Zr5Te4 on ZnSe(110); ML-r2SCAN with HSE06 band edges (remark: this method failed a lab check); n-type SBH 0.70 eV
HfTi2Sb(010) slab in Cmcm; ML-RPBE; energy of adsorption of OH (GGA-RPBE) -1.82 eV
K (110)/YTaO4 (−111) interface; ML-r2SCAN+rVV10 (remark: this method failed a lab check); interfacial work of separation 0.43 J m-2
Pt3Sn (111)/N-terminated Ta2N (0001) interface; ML-r2SCAN+rVV10 (remark: this method failed a lab check); interfacial work of separation 1.71 J m-2
Na(110) on BiOCl(001) (matlockite structure); ML-r2SCAN+rVV10 with HSE06 band edges; n-type SBH -0.38 eV
SrBiS2F in P4/nmm; ML-r2SCAN and r2SCAN+rVV10; static relative permittivity 83
Mg2ZnTe3 in Cc, Cu interstitial (Cu(i)), Δμ at the growth limit of lowest defect ΔHf; ML-r2SCAN+rVV10 with HSE06 band edges (remark: further charges may be stable); formation energy with the Fermi level at midgap 1.32 eV
Y10MgAg4SnS20 in Pmmn, absolute temperature 300 K; ML-r2SCAN; isotopically pure κph 1.35 W/(m K)